Q: What does ML-r²SCAN+rVV10 give for cubic LaS(100)/monoclinic AlNbO4(001) (remark: this method failed a lab check)?
A: The work per unit area to separate the interface into two free surfaces is 0.85 J/m2.

Q: What does ML-r²SCAN give for orthorhombic KAgCuNbSe4 (Ama2)?
A: The electronic part of the relative permittivity at the r²SCAN level is 5.50.

Task: estimate the ML-r²SCAN result for Mn3RuPt12 (P4/mmm).
Answer: formation energy -0.38 eV/atom

Task: estimate the ML model of a learned potential result for amorphous Si24.2Y15.5O37.4N22.9.
Answer: density 3.83 g/cc

Task: estimate the ML-r²SCAN result for monoclinic SrCe8Ga6CoPd2 (P2/m).
Answer: predicted band gap 0.00 eV

Task: estimate the ML-r²SCAN+rVV10 with HSE06 band edges result for the PbI2 monolayer/Zn(0001) interface (remark: this method failed a lab check).
Answer: electron Schottky barrier -0.02 eV

Task: estimate the ML-r²SCAN result for the (310) surface of Hf4CrOs3 (Im-3m).
Answer: specific surface energy 2.85 J/m2

Q: What does ML-r²SCAN+U give for triclinic CuSc2Zr5O14 (P-1)?
A: The shear modulus of elasticity is 74 GPa.

Q: What does ML-r²SCAN give for a neutral S vacancy in Sn2La2S7 (Fd-3m) (S-rich)?
A: The formation energy E_f is 1.36 eV.

Task: estimate the ML-HSE06+SOC result for the InGaAs (31.25% In)/InAlP (93.75% In) heterojunction, coherently strained to (001)-oriented In0.25Ga0.75As (remark: this method failed a lab check).
Answer: CBO (second layer − the first layer) 0.29 eV

Q: What does ML-r²SCAN+rVV10 give for P-43m Cu3NbS4(110) on Pm-3m FeCo(110) (remark: this method failed a lab check)?
A: The work per unit area to separate the interface into two free surfaces is 1.96 J/m2.

Task: estimate the ML-r²SCAN with hybrid band edges result for the Si0.6Zr0.4O1.22N0.52/Ga2AsP interface (remark: a learned potential made the glass; this method failed a lab check).
Answer: CBO (insulator − the semiconductor) 1.60 eV

Q: What does ML-r²SCAN give for the ZrO2/LaNb interface (remark: a learned potential made the glass; this method failed a lab check)?
A: The effective workfunction Φ_eff is 3.57 eV.

Q: What does ML-r²SCAN give for cubic Cs4HgGa12Sb6P4 (I-43m)?
A: The formation energy is -0.37 eV/atom.

Q: What does ML-r²SCAN+rVV10 give for Ge2TeS (R3m)?
A: The mh is 0.37 m_e.

Q: What does ML-r²SCAN give for the NbH2/c-BN(110) interface?
A: The interface energy E_int is 3.04 J/m2.